Surrogate-model predictions

compound  case  theory  pair binding energy (Ge_C(0) + Ti_Si(-1) → Ge_C–Ti_Si(-1)) [eV]
4H-SiC  nearest-neighbor pair of Ti at a Si site and Ge replacing a C atom  ML-predicted HSE06  0.26